Estimates for ideal, clean interfaces

## P4/mmm TaRu(101) on P63/mmc Ti2InN(0001)
estimated r2SCAN+rVV10 results
work of separation: 4.8 J/m2

## PrMg(100) on top of Sr₂Si(001)
estimated r2SCAN+rVV10 results
remark: this method failed a lab check: work of separation
work of separation: 1.1 J/m2